Surrogate-model predictions for materials that may not exist (not first-principles results).

We ran ML-r2SCAN on monoclinic La₄Ru₂Cu₅ [P2/m, monoclinic] and found that its intraband plasma frequency is 2.80 eV.
We ran ML-r2SCAN+rVV10 with HSE06 band edges on F4̄3m AlP (100) deposited on R3m GeTe (112̄0) and found that its VBM of AlP relative to GeTe is -1.44 eV.
We ran ML-HSE06 on Th2NiC2 [I4/mmm] and found that its predicted electronic band gap is 0.00 eV.
When triclinic Cs₄Po₂Mo₆PbO₂₅ [P1̄, triclinic] is calculated with ML-r2SCAN+rVV10, the electron band mass is 6.0 m₀.
When trigonal BGeO₃ [P3̄1m, trigonal] is calculated with ML-r2SCAN, the direction-averaged phonon thermal conductivity of the isotopically pure crystal at 300 K from the Boltzmann transport equation with r2SCAN is 31.5 W/m-K.
We ran ML-r2SCAN+rVV10 on monoclinic Ba₁₈HfAg₃TeN₁₀ [P2₁/m, monoclinic] and found that its shear modulus μ is 10.2 GPa.
When trigonal Na₂CsSi₂B₆ [P3̄m1, trigonal] is calculated with ML-r2SCAN, the compression modulus is 51.9 GPa.
We ran ML-HSE06 + SOC on the Al₀.₃₇₅Ga₀.₆₂₅As₀.₅₆₂₅Sb₀.₄₃₇₅/AlAs₁₋ₓPₓ (x = 0.5) heterojunction, (001) orientation, at the in-plane lattice constant of Al₀.₂₅Ga₀.₇₅As (remark: this method failed a lab check) and found that its VBM of Al₀.₃₇₅Ga₀.₆₂₅As₀.₅₆₂₅Sb₀.₄₃₇₅ relative to AlAs₀.₅P₀.₅ is 1.20 eV.
We ran ML-r2SCAN on orthorhombic Sc₅VCo₆ [Immm, orthorhombic] and found that its shear modulus μ is 72 GPa.
When the Fm3̄m Ir (111)/R3̄ Te₄O₉ (0001) interface is calculated with ML-r2SCAN+rVV10 with HSE06 band edges (remark: this method failed a lab check), the n-SBH is 0.99 eV.
We ran an ML model of a dielectric-dependent hybrid + SOC on the KTaO₃/BaGeO₃ heterojunction, (001) orientation, at the in-plane lattice constant of KTa₀.₅Nb₀.₅O₃ (remark: this method failed a lab check) and found that its VBM of KTaO₃ relative to BaGeO₃ is -0.39 eV.
We ran ML-HSE06 on La6Sn2O5S8 [P21/m] and found that its high-frequency dielectric constant is 5.37.